{"compound": "CuNi9O13Pt", "space_group": "Pmna", "method": "ML-r2SCAN+U", "largest atomic moment [μB]": 1.67}
{"compound": "SrSi7NiGe2", "space_group": "P4/nmm", "method": "ML-DFT-r2SCAN", "elastic constant (C11) [GPa]": 153}